Crystal; Space group; System; Theory; Result
monoclinic CaLa₁₈YAg₂₈Bi₂₁(112̄); Pm; -; an ML model of the study of adsorption in HSE06+D4 (starting from r2SCAN's structures); H adsorption energy (HSE06+D4) -0.60 eV
tetragonal Cd₃Pb₂O₇(001); I4/mmm; -; ML-r²SCAN; energy of hydrogen adsorption with the regularized-restored SCAN (r²SCAN) functional -1.43 eV
AlP; F-43m; (110) surface; an ML model of the study of adsorption in HSE06 (starting from r2SCAN's structures); sulfur adsorption energy calculated with the HSE06 hybrid functional -0.07 eV
monoclinic Cs₂BiSb(010); Cc; -; ML-r²SCAN; energy of hydrogen adsorption with the regularized-restored SCAN (r²SCAN) functional 0.20 eV
orthorhombic NaTe₃Mo₂Au(131); Cmcm; -; ML-BEEF-vdW, on RPBE's structures; energy of adsorption Ead of oxygen at the BEEF-vdW level 0.42 eV
BaSrAl4As4; Cmmm; (010) surface; ML-r²SCAN; energy of nitrogen adsorption with the regularized-restored SCAN (r²SCAN) functional 0.40 eV
trigonal CNi₆Al₆(101̄4); P3̄m1; -; ML-RPBE; ΔE_S (RPBE) -1.70 eV
cubic Mn (manganese); Fm3̄m; (111) slab; an ML model of the study of adsorption in HSE06+D4 (starting from r2SCAN's structures); ΔE_ads(CO) at the HSE06-D4 level -1.86 eV
rhombohedral TeIr₆Se₃(101̄1); R32; -; ML-RPBE; ΔE_H (RPBE) -0.27 eV
orthorhombic Y₂Ni₂In(001); Immm; -; ML-RPBE; ΔE_N (RPBE) -1.02 eV
orthorhombic Nb₃Ta₂Se₁₂(100); Pbcn; -; ML-RPBE; ΔE_H (RPBE) 0.22 eV
BiSb7Te12; C2/m; (11-3) surface; ML-r²SCAN; r2SCAN Ead(H₂O) -0.32 eV
rhombohedral Fe₃RhSi₄(101̄7); R3; -; ML-RPBE; ΔE_O (RPBE) -0.53 eV
tetragonal Ti₂Hg₂In(121); P4/m; -; ML-r²SCAN; r2SCAN Ead(H₂O) -0.85 eV
NiCu2Pt5; Pbam; (201) surface; ML-RPBE; ΔE_S (RPBE) -1.42 eV
tetragonal CaAu₄Zn₂(112); I4/mmm; -; an ML model of the study of adsorption in HSE06+D4 (starting from r2SCAN's structures); O adsorption energy (HSE06+D4) 0.71 eV